Read every value below as a machine-learned estimate of what the stated method would give, not as a calculation or measurement. Some random noise has been added.

As for the first-neighbour pair formed by one Co atom in place of a host Al atom and Ni at a site normally held by Al in rhombohedral LaAlO3, the pairing energy (isolated neutral defects minus neutral pair, positive if bound) with ML-HSE06 comes out at about 0.9 eV.
With the ML-HSE06 functional, the association energy (energy released on pairing, with all species neutral) for substitutional H on the N site and an interstitial Ta atom in adjacent positions in the wurtzite AlN lattice works out to 3.0 eV.
The predicted complex binding energy (sum of the two neutral formation energies minus that of the neutral pair) for interstitial Mn immediately neighbouring one Be atom in place of a host Ge atom in quartz-type GeO2, using ML-HSE06, is about 6.9 eV.
Going by ML-HSE06, the defect-pair binding energy for Be occupying one Cu site next to an interstitial Zn atom in Cu2O (Pn-3m) (remark: all defects neutral) should be 2.35 eV.
What does ML-HSE06 give for the binding energy (energy released when two neutral defects form a neutral pair) of a single S atom replacing O as a nearest neighbour of La at a site normally held by Hf in polar orthorhombic HfO2? about 0.4 eV.
For the Ti interstitial directly beside Zn occupying one B site in zinc-blende BAs, the ML-HSE06 defect-pair binding energy (all species neutral, positive for attraction) is 2.2 eV.
For the Au interstitial and Sc at a site normally held by Ga in adjacent positions in the zinc-blende GaAs lattice, the ML-HSE06 neutral-pair binding energy (positive when the pair is more stable than its separate neutral parts) is 0.8 eV.
If ML-HSE06 is used for a single H atom replacing As and one Na atom in place of a host Ga atom in adjacent positions in the InGaAs2 (P-4m2) lattice, the resulting pair binding energy (energy of the isolated neutral defects minus that of the neutral pair) is 1.96 eV.
Going by ML-HSE06, the binding energy for a defect pair in monolayer MoS2 with the H-on-S substitution next to P substituting for S (remark: all defects neutral) should be about 1.2 eV.
With exchange and correlation described by ML-HSE06, the complex binding energy (sum of the two neutral formation energies minus that of the neutral pair) for the Au interstitial paired with Be occupying one Ga site at nearest-neighbour distance in InGaAs2 is 1.1 eV.
We consider a complex of the B adatom and a single Mo atom replacing W at nearest-neighbour separation in monolayer WS2 (remark: all defects neutral), for which the ML-HSE06 defect-pair binding energy is about 1.71 eV.
The pair stabilization energy (energy saved by combining two neutral defects into a neutral complex) obtained with ML-HSE06 for a pair of adjacent defects in monolayer MoS2 comprising the Zn adatom and one vanadium atom in place of a host Mo atom is 1.77 eV.
